Neural-network predictions for possibly hypothetical materials (not first-principles results):

formula & symmetry & method & predicted energy gap [eV] \\
\hline
CdBe3I6 & P21/m & ML-r2SCAN+rVV10 & 2.81 \\
cesium potassium americium iodide (Cs₂KAmI₆) & Fm-3m, cubic & ML-r2SCAN+rVV10 & 0.31 \\
C₂₅H₃₂F₆AsO₂PRu & P1, triclinic & ML-r2SCAN+rVV10 & 3.42 \\
As₃H₁₄C₁₁O₉F₃ & Pnnn, orthorhombic & ML-r2SCAN+rVV10 & 4.11 \\
barium calcium telluride (BaCa₂Te₃) & R3, rhombohedral & ML-r2SCANh & 2.64 \\
NaBa3In & Cmcm & ML-r2SCAN & 0.00 \\
Ti₆₀Ge₅Pd₉Au₆ & I4/mmm, tetragonal & ML-r2SCAN & 0.00 \\
Ag₄Sn intermetallic & Immm, orthorhombic & ML-r2SCAN & 0.00 \\
BeSn₃Hg₂Te₃Se₃ & P1, triclinic & ML-r2SCAN+rVV10 & 0.53 \\
sodium vanadium arsenide (NaVAs₂) & I-42d, tetragonal & ML-r2SCAN & 0.14 \\
In₂Ta₃P₃Se₆ & P-6, hexagonal & ML-r2SCAN+rVV10 & 0.00 \\
Y₃Au₂Ga₉ intermetallic & Immm, orthorhombic & ML-r2SCAN & 0.00 \\